Crystal; Space group; Theory; D(EF) with spin-orbit interaction [per eV per atom]
CaIr2Sn; Fm-3m; ML-r²SCAN; 0.240
AuPtRhSc; Pmmm; ML-r²SCAN; 0.75